Machine-learning estimates, not calculations

Ti (10-11) on Ni2In3 (10-10) was studied in estimated r2SCAN+rVV10, where its interface separation energy equals 3.87 J/m².

FeB (210) on Sr2Si (001) was studied in estimated r2SCAN+rVV10 (remark: this method failed a lab check: work of separation), where its interface separation energy equals 1.71 J/m².